Cl impurity in Mo at T = 800 K; ML-DFT (r2SCAN); grain boundary segregation free energy -2.2 eV
Sn impurity in Ta at T = 600 K; ML-DFT (r2SCAN); grain boundary segregation free energy -0.4 eV
Ir impurity in Mo at T = 900 K; ML-DFT (r2SCAN); grain boundary segregation free energy -1.2 eV
In impurity in Co at T = 500 K; ML-DFT (r2SCAN); grain boundary segregation free energy -0.7 eV